| crystal | symmetry | method | elastic constant C<sub>11</sub> [GPa] |
|---|---|---|---|
| Ca<sub>3</sub>WRu<sub>4</sub> | R-3m | ML-DFT (r2SCAN) | 190 |
| La6RuSn2 | P-62m | ML-DFT (r2SCAN) | 70 |
| WSiO<sub>4</sub> | Pcca | ML-r2SCAN+U | 316 |
| DyLuO<sub>3</sub> | Pnma | ML-DFT (r2SCAN) | 292 |
| Be2SiS4 | Pnma | ML-r2SCAN+rVV10 | 116 |
| FrCuCl<sub>3</sub> | Pm-3m | ML-r2SCAN+rVV10 | 63 |
| Cu<sub>2</sub>Ni<sub>2</sub>GeIrPt<sub>6</sub> | Fmmm | ML-DFT (r2SCAN) | 339 |
| Fe<sub>7</sub>Rh<sub>6</sub> | R-3m | ML-DFT (r2SCAN) | 322 |
| YAl<sub>2</sub>O<sub>4</sub> | I4<sub>1</sub>/a | ML-DFT (r2SCAN) | 279 |
| BaZnCuO<sub>3</sub> | C2/m | ML-DFT (r2SCAN) | 182 |
| Ni<sub>6</sub>Si<sub>2</sub>As | P-62m | ML-DFT (r2SCAN) | 295 |
| Mn<sub>6</sub>InTe<sub>3</sub>Se<sub>2</sub> | C2/m | ML-r2SCAN+rVV10 | 76 |
| nickel ultraphosphate | P2<sub>1</sub>/c | ML-DFT (r2SCAN) | 84 |
| Ba<sub>2</sub>MnZrS<sub>5</sub> | Cmc2<sub>1</sub> | ML-r2SCAN+rVV10 | 107 |
| MnWB<sub>2</sub> | Pmc2<sub>1</sub> | ML-DFT (r2SCAN) | 537 |
| ScIn<sub>7</sub>O<sub>12</sub> | P4bm | ML-DFT (r2SCAN) | 260 |
| Hf<sub>2</sub>Ti<sub>4</sub>CuNiAs<sub>5</sub>Pd | P1 | ML-DFT (r2SCAN) | 220 |
| Ir<sub>2</sub>Ga | Pmma | ML-DFT (r2SCAN) | 479 |
| LaTi<sub>3</sub>Ga<sub>4</sub>N<sub>6</sub> | R3m | ML-DFT (r2SCAN) | 304 |
| Ga<sub>5</sub>Y<sub>3</sub>O<sub>12</sub> | I2<sub>1</sub>2<sub>1</sub>2<sub>1</sub> | ML-DFT (r2SCAN) | 270 |
| Nb6FePb | Pm-3 | ML-DFT (r2SCAN) | 301 |
| Rb2Na3IO6 | C2/m | ML-DFT (r2SCAN) | 102 |
| MnFeF<sub>6</sub> | P-1 | ML-r2SCAN+U | 61 |
| Ca8Sn3GeAu7 | P4/mbm | ML-DFT (r2SCAN) | 86 |